## amorphous Bi81Al11Zr8 oxide
ML-r2SCAN results
remark: a learned potential made the glass
ε$_s$: 24

## amorphous Hf57Y34Sr9 oxynitride with 71% N
ML-r2SCAN results
remark: a learned potential made the glass
ε$_s$: 22